| crystal | space group | method | result |
|---|---|---|---|
| CdSbP | C2 | ML-DFT (r2SCAN) | ZPE 29.3 meV/atom |
| BiIrRhS4Sb | P2, No. 3 | ML-r²SCAN+rVV10 shifted to the HSE06 gap | predicted absorption edge offset above Eg 0.298 eV |
| Ag6Ga5La3 | Immm, No. 71 | ML-DFT (r2SCAN) | ρλ 19.3 ×10⁻¹⁶ Ω m² |
| Ag3Au2Zn | Cmmm, No. 65 | ML-DFT (r2SCAN) | reflectance at 450 nm 65.5 % |
| Ba5Gd4Mg3ZnO15 | Pca21 | ML-DFT (r2SCAN) | energy separation ΔE to the next valence band 0.002 eV |
| MgNi2TaV2 | Amm2, No. 38 | ML-DFT (r2SCAN) | mean interband ε″ (800–2500 nm) 53.3 |
| Au6Ca2Sn3 | R3m, No. 160 | ML-DFT (r2SCAN) | cohesion energy calculated with SO coupling 3.64 eV per atom |
| Ca3Ga4Li2Nb2Sr8 | Pmmm, No. 47 | ML-DFT (r2SCAN) | reflectance at 550 nm 54.9 % |